{"formula": "ZrSnGeO6", "sg": "P42nm", "case": "at 300 kelvin", "xc": "ML-DFT (r2SCAN)", "isotopically pure lattice thermal conductivity [W/(m K)]": 12.8}
{"formula": "beryllium antimonide", "sg": "P-3m1", "case": "temperature: 300", "xc": "ML-DFT (r2SCAN)", "average LTC at 300 K excluding isotope scattering, from r2SCAN Boltzmann transport calculations [W/(m K)]": 7.6}
{"formula": "Li2CuSb", "sg": "F-43m", "xc": "ML-DFT (r2SCAN)", "average LTC at 300 K excluding isotope scattering, from r2SCAN Boltzmann transport calculations [W/(m K)]": 3.9}
{"formula": "Al2TeSe4", "sg": "I4/m", "case": "at 300 K", "xc": "ML-r2SCAN+rVV10", "isotopically pure lattice thermal conductivity [W/(m K)]": 5.1}
{"formula": "BaLa2Te4", "sg": "I-42d", "xc": "ML-r2SCAN+rVV10", "average LTC at 300 K excluding isotope scattering, from r2SCAN Boltzmann transport calculations [W/(m K)]": 1.15}
{"formula": "CrP2O7", "sg": "P21/c", "case": "at 300 K", "xc": "ML-r2SCAN+U", "isotopically pure lattice thermal conductivity [W/(m K)]": 4.5}
{"formula": "Si3TeS8", "sg": "R-3m", "case": "at 300 kelvin", "xc": "ML-r2SCAN+rVV10", "isotopically pure lattice thermal conductivity [W/(m K)]": 8.7}
{"formula": "Pd2CdZn2B2Te8", "sg": "P-4", "case": "temperature: 300", "xc": "ML-DFT (r2SCAN)", "average LTC at 300 K excluding isotope scattering, from r2SCAN Boltzmann transport calculations [W/(m K)]": 3.6}
{"formula": "MgLa2O4", "sg": "Fd-3m", "case": "at 300 kelvin", "xc": "ML-DFT (r2SCAN)", "isotopically pure lattice thermal conductivity [W/(m K)]": 5.1}
{"formula": "NbSeBr3", "sg": "P2/c", "xc": "ML-r2SCAN+rVV10", "average LTC at 300 K excluding isotope scattering, from r2SCAN Boltzmann transport calculations [W/(m K)]": 1.07}
{"formula": "NaMnFeGe3O10", "sg": "C2/c", "case": "at 300 K", "xc": "ML-r2SCAN+U", "isotopically pure lattice thermal conductivity [W/(m K)]": 3.4}
{"formula": "Ba2Hg4MoCl4O6", "sg": "P-4", "case": "at 300 kelvin", "xc": "ML-DFT (r2SCAN)", "isotopically pure lattice thermal conductivity [W/(m K)]": 0.62}
{"formula": "InPtSbO6", "sg": "P42nm", "case": "at 300 kelvin", "xc": "ML-DFT (r2SCAN)", "isotopically pure lattice thermal conductivity [W/(m K)]": 24.3}
{"formula": "Ba2GeO4", "sg": "Pna21", "case": "at 300 K", "xc": "ML-r2SCAN+rVV10", "isotopically pure lattice thermal conductivity [W/(m K)]": 1.02}
{"formula": "Na5WSbS8", "sg": "I-4", "xc": "ML-DFT (r2SCAN)", "average LTC at 300 K excluding isotope scattering, from r2SCAN Boltzmann transport calculations [W/(m K)]": 0.44}
{"formula": "Ca3B2As4H24", "sg": "Fddd", "case": "at 300 kelvin", "xc": "ML-DFT (r2SCAN)", "isotopically pure lattice thermal conductivity [W/(m K)]": 1.16}